{"compound": "ErYO2(SeO4)", "space_group": "P2_1/c", "method": "ML-DFT-r2SCAN", "κL (avg., isotopically pure, 300 K, r2SCAN-BTE) [W/mK]": 3.0}
{"compound": "Ag(NH3)Br", "space_group": "P2_1/m", "method": "ML-r²SCAN+rVV10", "hole eff. mass [m_0]": 1.8}
{"compound": "AgCd2", "space_group": "I4/mmm", "system": "(114) surface", "method": "ML-DFT-PBEsol", "work function [eV]": 4.2}
{"compound": "cobalt metaphosphate", "space_group": "P-31m", "method": "ML-r²SCAN+U", "estimated energy band gap [eV]": 3.7}